Neural-network predictions for possibly hypothetical materials

Calculations on a (10-1)-oriented Ga<sub>3</sub>PO<sub>7</sub> surface (C2) with ML-r²SCAN yield an ionization potential of 7.75 eV.
With ML-r²SCAN, we obtain for Ca2LaVO6 (P21/c) a hole mass of 4.0 m_e.
Calculations on Ba<sub>2</sub>Pt<sub>3</sub> (P-3m1) with ML-r²SCAN yield a bulk modulus of 42.6 GPa.
Calculations on Li<sub>2</sub>SiO<sub>3</sub> (P2<sub>1</sub>2<sub>1</sub>2<sub>1</sub>) (300 K) with ML-r²SCAN yield an isotopically pure lattice thermal conductivity of 8.0 W/(m K).